Formula	Symmetry	Theory	Remark	Predicted absorption threshold measured from the band-gap energy [eV]
monoclinic S4H4As4O	P2_1/c, No. 14	ML-r2SCAN+rVV10 shifted to the HSE06 gap	-	0.14
LiNbO2F2	Pc	ML-r2SCAN shifted to the HSE06 gap	-	0.16
SrTe6O11	Cmcm	ML-r2SCAN+U shifted to the HSE06 gap	-	0.14
Ca3CoO4	Cmmm	ML-r2SCAN+U shifted to the HSE06 gap	-	0.35
triclinic RbLi2MnBi3Se7	P-1, No. 2	ML-r2SCAN shifted to the HSE06 gap+SOC	-	0.18
orthorhombic MnBi2Se4	Cmcm, No. 63	ML-r2SCAN+rVV10 shifted to the HSE06 gap	-	0.37
orthorhombic Cs2ZrSb2	Ibam, No. 72	ML-r2SCAN+rVV10 shifted to the HSE06 gap	-	0.12
Mn4BeCoP2O11	Immm	ML-r2SCAN+U shifted to the HSE06 gap	-	0.32
In28Ga3BO48	P-1	ML-r2SCAN shifted to the HSE06 gap	-	0.42
tetragonal LiBeS2	I-42d, No. 122	ML-r2SCAN shifted to the HSE06 gap	-	0.51
monoclinic Sb2P3N7	C2/c, No. 15	ML-r2SCAN shifted to the HSE06 gap	-	0.24
Sm2SiO4S	Pbcm	ML-r2SCAN shifted to the HSE06 gap	4f levels left out	0.22
trigonal MnTe4PdO12	P-31m, No. 162	ML-r2SCAN shifted to the HSE06 gap	-	0.10
triclinic C18H26Ir4N6O14	P-1, No. 2	ML-r2SCAN+rVV10 shifted to the HSE06 gap	-	0.05
orthorhombic CoGaO3	Pmma, No. 51	ML-r2SCAN shifted to the HSE06 gap	-	0.38
monoclinic Hf2Pt2SnGe	Pm, No. 6	ML-r2SCAN shifted to the HSE06 gap	-	0.67